BaCa2O3 (#36) by ML-r²SCAN, quasi-harmonic to first order → mean linear thermal expansion at 300 K by r2SCAN 8.4 10⁻⁶/K
Li4P3 (#62) by ML-r²SCAN → mean linear thermal expansion at 300 K 24.4 ppm/K
Be2MnZn2As2O2 (#139) by ML-r²SCAN → mean linear thermal expansion at 300 K 13.5 ppm/K
Y4Co3O16 (P4/mmm) by ML-r²SCAN, quasi-harmonic to first order → mean linear thermal expansion at 300 K by r2SCAN 8.8 10⁻⁶/K
CdTi(GaO3)2 (#148) by ML-r²SCAN, quasi-harmonic to first order → mean linear thermal expansion at 300 K by r2SCAN 7.9 10⁻⁶/K
Hf2TiC3 (#164) by ML-r²SCAN, quasi-harmonic to first order → mean linear thermal expansion at 300 K by r2SCAN 6.0 10⁻⁶/K
SrCaPt (#14) by ML-r²SCAN, quasi-harmonic to first order → mean linear thermal expansion at 300 K by r2SCAN 14.1 10⁻⁶/K
Na5Al32Ge4 (#99) by ML-r²SCAN → mean linear thermal expansion at 300 K 17.6 ppm/K
SmMo2 (#129) by ML-r²SCAN → mean linear thermal expansion at 300 K 7.4 ppm/K
ZnHgTi2O6 (#26) by ML-r²SCAN, quasi-harmonic to first order → mean linear thermal expansion at 300 K by r2SCAN 8.9 10⁻⁶/K
ZnPd (Pm-3m) by ML-r²SCAN → mean linear thermal expansion at 300 K 15.2 ppm/K
TaW3Ga2C2 (#156) by ML-r²SCAN, quasi-harmonic to first order → mean linear thermal expansion at 300 K by r2SCAN 7.1 10⁻⁶/K